crystal, space group, method, result
O10H12CuN8S2, P21/c, ML-r2SCAN+rVV10, spontaneous magnetization 0.039 T
C9H16Cl2PO8Pr, P-1, ML-r2SCAN+rVV10 shifted to the HSE06 gap, birefringence in the long-wavelength limit 0.141
GaHfBa3BO8, P42/mmc, ML-r2SCAN shifted to the HSE06 gap, real part of the complex refractive index at 589 nm 1.98
PbCoHBP2O9, P-1, ML-r2SCAN+U shifted to the HSE06 gap, absorption threshold for vertical transitions at α = 10 μm⁻¹ 6.45 eV